Machine-learning estimates (not calculations).

With ML-DFT-r2SCAN, we obtain for CsP4F13 in I-4 an average electron effective mass of 3.1 m_e.

With ML-DFT-HSE06, we obtain for MnCu3O8 in R-3m a predicted Eg of 1.82 eV.

Calculations on a (1 2 1)-oriented YTi2N2 surface in Immm with ML-DFT-r2SCAN yield a DFT-r2SCAN adsorption energy of atomic fluorine of -2.88 eV.

Calculations on Gd3Te3As in P21/m with ML-r2SCAN+rVV10 yield a predicted Eg of 0.17 eV.

With ML-DFT-r2SCAN, we obtain for amorphous S69La31 oxynitride with 20% N (remark: a learned potential made the glass) a predicted Eg (with band tails) of 3.26 eV.

With ML-DFT-r2SCAN, we obtain for an isolated Ni impurity in fcc Pd a ΔH_sol (elemental solute reference) of 0.03 eV.

With ML-DFT-r2SCAN, we obtain for amorphous Co83P17 oxide (remark: a learned potential made the glass) a zero-frequency dielectric constant of 11.2.

With ML-DFT-r2SCAN, we obtain for Bi2ZnHfSe6 in R3 a modulus of elasticity in shear of 14.0 GPa.

Calculations on the (010) surface of Ti3Y7 in C2/m with ML-DFT-r2SCAN yield an electron work function of 3.22 eV.

With ML-r2SCAN with HSE06 band edges, we obtain for a Mg-on-Zn substitution (Mg_Zn) in double perovskite La2ZnPtO6 (remark: further charges may be stable) a (1-/0) defect level above the top of the valence band of 2.87 eV.

Calculations on SrInNi6Pt4Au2 in Pm with ML-DFT-r2SCAN yield a plasma frequency of 3.35 eV.

With ML-r2SCAN and r2SCAN+rVV10, we obtain for Al2Si2O5(OH)4 in P1 a static dielectric constant of 5.06.

Calculations on MgNi3P2 in C2/m with ML-DFT-r2SCAN yield an intrinsic resistivity at 300 K of 48 μΩ cm.

Calculations on a-Ta-W-O (cation ratio Ta:W = 71:29) with ML-r2SCAN with HSE06's shift (remark: a learned potential made the glass; this method failed a lab check) yield a predicted E_Tauc of 4.19 eV.

With ML-r2SCAN+rVV10, we obtain for a-Al34.5Ba10.9O38.2N16.4 (remark: a learned potential made the glass) a ΔEf of -2.61 eV per atom.

With ML-DFT-r2SCAN, we obtain for Mg and Pd on each other's sites in RhPd12Mg3 in P4/mmm (charge: 0) a defect formation energy E_form of a closely spaced antisite pair of 0.12 eV.

With ML-r2SCAN+rVV10 with HSE06 band edges, we obtain for a N-on-S substitution (N_S) in Ag2CdSnSe2S2 in Fmm2 (remark: further charges may be stable) a (1-/0) defect level above the top of the valence band of 0.43 eV.

With ML-r2SCAN+rVV10, we obtain for Al2GaSi3 in I-4m2 (remark: without LO-TO splitting) a highest-frequency Γ mode without LO–TO splitting of 435 cm-1.

With ML-r2SCAN, quasi-harmonic to first order, we obtain for KLi4Zn4V4O16F in I-4 a r2SCAN-calculated average linear thermal expansivity at T = 300 K of 9.7 ×10⁻⁶ K⁻¹.

With ML-HSE06 + spin-orbit coupling, we obtain for In0.8125Al0.1875As0.5P0.5/In0.5Al0.5P on InAs(001) (remark: this method failed a lab check) a conduction band offset ΔEc (positive if lower in In0.8125Al0.1875As0.5P0.5) of 0.31 eV.

With ML-DFT-PBEsol, we obtain for a (1 1 0)-oriented Ti3SnN surface in Pm-3m an electron work function of 3.34 eV.

Calculations on Be8SiSn7Sb8P8 in P21 with ML-r2SCANh yield a static dielectric constant of 12.5.

With ML-r2SCAN+rVV10, we obtain for TcBr3Cl in Cc a modulus of elasticity in shear of 9.0 GPa.

Calculations on NiInSi2 in Cmce with ML-DFT-r2SCAN yield a predicted Eg of 0.00 eV.